Surrogate-model predictions

With surrogate HSE06, we obtain for Nb on C's site next to Sc on Si's site in 4H-SiC [P63mc] (remark: shallow levels aren't counted) a charge-state transition level (0/+1) referenced to the VBM of 0.97 eV. With ML-predicted HSE06, we obtain for the complex formed by W incorporated on the Hf sublattice and a K interstitial defect in ferroelectric orthorhombic HfO<sub>2</sub> (remark: shallow levels aren't counted) a charge-state transition level (-2/0) referenced to the VBM of 4.82 eV.